These calculated values have been blurred a little, so none is exact.

Using approximate HSE06, we find that the pairing energy (energy released on pairing) for (Zn_Ga–V_Ga)′ from Zn_Ga′ + V_Ga′ + h⁺ for a Ga-site vacancy next to a Zn dopant on a Ga site (VGa–ZnGa) in CuAu-I ordered InGaAs₂ (compositionally ordered alloy) (remark: Zn_Ga–v_Ga(-1) can rearrange into a lower defect; Zn_Ga–v_Ga can rearrange into a lower defect; v_Ga can rearrange into a lower defect) is 0.4 eV.
This section concerns a HfNI/ZrNBr heterobilayer, whose conduction band offset of HfNI with respect to ZrNBr in approximate r2SCAN+rVV10 with HSE06 band edges is 0.3 eV.
We report the approximate r²SCAN energy to transfer the dopant from the GaP interior to the interface for F as an interstitial at the interface of GaP on Si(001) (1.69×10¹⁴ per cm²) as about -0.57 eV.
The entry for vacancy-mediated Ge diffusion on the Ta sublattice in bcc tantalum (Im3̄m) records the approximate r²SCAN diffusion activation energy Q as 3.4 eV.
The three-dimensional migration energy for interstitial As (Asᵢ) diffusion in zinc-blende boron nitride (F4̄3m, q = -1), according to approximate HSE06, is 6.85 eV.
The predicted valence band offset of InP with respect to LiRhO₂ for InP(100) grown on LiRhO₂(101̄4), using approximate r2SCAN+rVV10 with HSE06 band edges, is about 0.3 eV.
According to approximate r²SCAN, the metastable (4+/3+) transition level above the valence band for N at an interstitial site next to a Ti dopant on a Hf site (Nᵢ–Ti_Hf) in monoclinic hafnia (P2₁/c) (remark: Ti_Hf–N_i can rearrange into a lower defect) equals -0.3 eV.
In this work, the conduction band offset of BaAu₂O₄ with respect to Y₂Si₂O₇ for BaAu₂O₄(101) grown on Y₂Si₂O₇(110) at the approximate r2SCAN+rVV10 with HSE06 band edges level is about -3.38 eV.
For reference, the approximate HSE06 three-dimensional migration energy for interstitial Zn (Znᵢ) diffusion in rock-salt magnesium oxide (Fm3̄m, q = 0) is about 0.6 eV.
Within approximate r²SCAN, the minimum computed energy of the pair at 4.49 Å relative to the pair at its shortest separation (total charge -2) for a Sn dopant on a Hf site next to a C dopant on an O site (SnHf–CO) in baddeleyite-type hafnia comes to about 0.95 eV.
Checked the approximate HSE06 pairing energy (energy released on pairing) for neutral pair from neutral constituents for B on Ge's site next to S on Ge's site in diamond-cubic Ge (Fd-3m) and got about 0.27 eV.
Approximate r²SCAN predicts the three-dimensional migration energy for vacancy-mediated Pd diffusion on the Ni sublattice in fcc nickel (Fm3̄m) to be about 1.1 eV.
Approximate HSE06 E(solute in Ge) − E(solute in Si₀.₂₅Ge₀.₇₅) for Pb_Ge or Pb_Si at the Ge/Si₀.₂₅Ge₀.₇₅(001) heterointerface (1.59×10¹⁴ cm⁻²) (remark: the alloy is an ordered stand-in): -0.11 eV.
Within approximate HSE06, the pairing energy (energy released on pairing) for neutral pair from neutral constituents for a substitutional Si dopant next to a substitutional Ge dopant (SiC–GeC) in diamond (carbon) comes to -2.58 eV.
For the (4+/2+) transition level above the valence band of a N dopant on an O site next to a Cl dopant on an O site (NO–ClO) in monoclinic gallium(III) oxide (remark: Cl_O–N_O(+4) may not be converged), approximate HSE06 yields about 0.72 eV.
